Estimates from a network trained on simulations for real and hypothetical materials (not calculations).

[ML-r2SCAN] TeO₃(001) surface (P2₁2₁2₁, orthorhombic): estimated gap at face = 0.99 eV
[ML-r2SCAN+rVV10] Cs₃CePu₂S₆(101) surface (C2/m, monoclinic): estimated gap at face = 0.19 eV
[ML-r2SCAN] K₂CuO₂(101) surface (Immm, orthorhombic): estimated gap at face = 0.99 eV
[ML-r2SCAN] In₂Te₃(31-2) surface (C2/m, monoclinic): estimated gap at face = 0.62 eV
[ML-r2SCAN] Li₂Cu₂TeO₆(110) surface (C2/m, monoclinic): estimated gap at face = 1.15 eV
[ML-r2SCAN+U] RbCr3O8 (C2/m), (001) surface: estimated gap at face = 1.93 eV
[ML-r2SCAN] SiAg2Mo2N2O14 (P21/m), (10-3) surface: estimated gap at face = 2.19 eV
[ML-r2SCAN+rVV10] Ca₄TeSe₂O(001) surface (P-4m2, tetragonal): estimated gap at face = 1.92 eV
[ML-r2SCAN] CaSnF₆(032) surface (P-1, triclinic): estimated gap at face = 5.53 eV
[ML-r2SCAN+rVV10] TlGeBr₃(310) surface (Pm-3m, cubic): estimated gap at face = 0.79 eV
[ML-r2SCAN+U] Ba5Co5O14 (C2), (101) surface: estimated gap at face = 0.87 eV
[ML-r2SCAN] CaSeO₄(010) surface (Cmce, orthorhombic): estimated gap at face = 4.37 eV
[ML-r2SCAN] Li₂RaGeO₄(001) surface (I-42m, tetragonal): estimated gap at face = 3.90 eV
[ML-r2SCAN+U] MnSiO₄(010) surface (Cmmm, orthorhombic): estimated gap at face = 0.80 eV
[ML-r2SCAN] La₂O₃(110) surface (Cmc2₁, orthorhombic): estimated gap at face = 3.40 eV
[ML-r2SCAN] Mg₂CdTeSe₂(112) surface (Cmc2₁, orthorhombic): estimated gap at face = 2.40 eV
[ML-r2SCAN] KAs₂(101) surface (Pnnm, orthorhombic): estimated gap at face = 0.64 eV
[ML-r2SCAN+U] Ba₂Fe₂NiS₇O₂₁(001) surface (P-1, triclinic): estimated gap at face = 2.17 eV
[ML-r2SCAN] YCs₃P₂Se₈(100) surface (C2/c, monoclinic): estimated gap at face = 1.75 eV
[ML-r2SCAN] K₂RbTlF₆(100) surface (Fm-3m, cubic): estimated gap at face = 4.19 eV
[ML-r2SCAN] SrGe(PO₄)₂(100) surface (C2/m, monoclinic): estimated gap at face = 3.32 eV
[ML-r2SCAN] MgGeN₂(011) surface (Pna2₁, orthorhombic): estimated gap at face = 1.62 eV
[ML-r2SCAN] Cs2PdS8O26 (P-1), (001) surface: estimated gap at face = 2.06 eV
[ML-r2SCAN] BaRaZrTiGe₂O₁₀(101) surface (P-1, triclinic): estimated gap at face = 2.74 eV
[ML-r2SCAN] GaAs(10-10) surface (P6₃mc, hexagonal): estimated gap at face = 0.93 eV
[ML-r2SCAN] ScInO3 (R-3), (01-12) surface: estimated gap at face = 3.25 eV
[ML-r2SCAN] Zn₃MnTe₄(100) surface (P-43m, cubic): estimated gap at face = 1.61 eV
[ML-r2SCAN+rVV10] SrY₂Te₂Se₂(111) surface (P2/m, monoclinic): estimated gap at face = 1.27 eV
[ML-r2SCAN] Na₃AuS₂(010) surface (Ibam, orthorhombic): estimated gap at face = 2.42 eV
[ML-r2SCAN] BaGa₂O₄(001) surface (Imma, orthorhombic): estimated gap at face = 2.85 eV
[ML-r2SCAN+U] BaFeGaO₄(110) surface (Cmcm, orthorhombic): estimated gap at face = 2.87 eV
[ML-r2SCAN+rVV10] Sn₂O₂(TeO₃) (Aem2, orthorhombic), (311)-oriented surface: estimated gap at face = 2.11 eV